Machine-learning estimates, not calculations

* film of PrMg(110) on Mg2NF(101): ML-estimated r²SCAN+rVV10 (remark: this method failed a lab check: work of separation) work per unit area to separate the interface into two free surfaces 1.15 J/m2
* film of Nb4N5(001) on Nb5Se4(110): ML-estimated r²SCAN+rVV10 work per unit area to separate the interface into two free surfaces 1.42 J/m2
* film of TaS2(0001) on TiO2(101) (I4_1/amd): ML-estimated r²SCAN+rVV10 (remark: this method failed a lab check: work of separation) work per unit area to separate the interface into two free surfaces 0.29 J/m2
* film of BaAg5(11-21) on rhombohedral Ga2O3(01-12): ML-estimated r²SCAN+rVV10 (remark: this method failed a lab check: work of separation) work per unit area to separate the interface into two free surfaces 1.24 J/m2
* film of TiN(100) on CdAs2O6(10-10): ML-estimated r²SCAN+rVV10 (remark: this method failed a lab check: work of separation) work per unit area to separate the interface into two free surfaces 2.6 J/m2
* Cmcm LaRh(010) on P-3m1 SnSe2(0001): ML-estimated r²SCAN+rVV10 (remark: this method failed a lab check: work of separation) work per unit area to separate the interface into two free surfaces 2.32 J/m2
* film of NbPd3(001) on NiGe(001): ML-estimated r²SCAN+rVV10 work per unit area to separate the interface into two free surfaces 3.52 J/m2
* film of Pb(100) on KYS2(0001): ML-estimated r²SCAN+rVV10 (remark: this method failed a lab check: work of separation) work per unit area to separate the interface into two free surfaces 0.24 J/m2
* Pm-3m PrHg(110) on Pnnm NiSb2(101): ML-estimated r²SCAN+rVV10 work per unit area to separate the interface into two free surfaces 1.87 J/m2
* film of WTe2(001) on Co2MnSn(111): ML-estimated r²SCAN+rVV10 work per unit area to separate the interface into two free surfaces 1.57 J/m2
* Pm-3m CoAl(110) on P-3m1 BaMg2Bi2(10-11): ML-estimated r²SCAN+rVV10 (remark: this method failed a lab check: work of separation) work per unit area to separate the interface into two free surfaces 1.24 J/m2
* P63/mmc Lu(10-11) on F-43m GaSb(110): ML-estimated r²SCAN+rVV10 (remark: this method failed a lab check: work of separation) work per unit area to separate the interface into two free surfaces 2.29 J/m2
* film of CaS(100) on RuTe2(100): ML-estimated r²SCAN+rVV10 work per unit area to separate the interface into two free surfaces 0.35 J/m2
* film of Fe(110) on hexagonal CdSe(11-20): ML-estimated r²SCAN+rVV10 (remark: this method failed a lab check: work of separation) work per unit area to separate the interface into two free surfaces 1.53 J/m2
* Pm-3n V3Sb(110) on P-6m2 LiPd(0001): ML-estimated r²SCAN+rVV10 work per unit area to separate the interface into two free surfaces 4.18 J/m2
* film of MoSi2(101) on YF3(010): ML-estimated r²SCAN+rVV10 (remark: this method failed a lab check: work of separation) work per unit area to separate the interface into two free surfaces 0.33 J/m2
* film of Co2B(101) on ZnSb(010): ML-estimated r²SCAN+rVV10 (remark: this method failed a lab check: work of separation) work per unit area to separate the interface into two free surfaces 2.35 J/m2
* film of YRh2(100) on RbI(100): ML-estimated r²SCAN+rVV10 (remark: this method failed a lab check: work of separation) work per unit area to separate the interface into two free surfaces 0.77 J/m2
* I4/mmm TiGa3(001) on P42/mnm IrO2(100): ML-estimated r²SCAN+rVV10 work per unit area to separate the interface into two free surfaces 4.6 J/m2
* film of TiSi(210) on TcP3(100): ML-estimated r²SCAN+rVV10 (remark: this method failed a lab check: work of separation) work per unit area to separate the interface into two free surfaces 2.59 J/m2
* film of Nb(110) on Cu3Au(110): ML-estimated r²SCAN+rVV10 work per unit area to separate the interface into two free surfaces 3.79 J/m2
* Pt(001) on NiSi(210) (MnP structure): ML-estimated r²SCAN+rVV10 (remark: this method has passed no lab check, and failed one on pairs that react) reversible work per unit area to separate the interface into two free surfaces 4.2 J/m2
* film of NbAs(001) on LaPd3(111): ML-estimated r²SCAN+rVV10 work per unit area to separate the interface into two free surfaces 2.85 J/m2
* P63/mmc Lu(0001) on Fm-3m Li3Sb(100): ML-estimated r²SCAN+rVV10 (remark: this method failed a lab check: work of separation) work per unit area to separate the interface into two free surfaces 1.46 J/m2